Estimated by a model fitted to DFT

Crystal	Theory	Remark	Work of separation per unit area [J/m^2]
Pmmn TaNi3(001) on Pna21 ZnSiN2(100)	estimated r²SCAN+rVV10	this method failed a lab check: work of separation	2.81
Cmcm FeAl6(001) on C2/m ZnV2O6(201)	estimated r²SCAN+rVV10	this method failed a lab check: work of separation	2.66
Ni3B (001) [Pnma]/MgCN2 (01-12) [R-3m] interface	estimated r²SCAN+rVV10	this method failed a lab check: work of separation	1.37
HgF2 (110) [Fm-3m]/CdP2 (100) [Pna21] interface	estimated r²SCAN+rVV10	-	1.43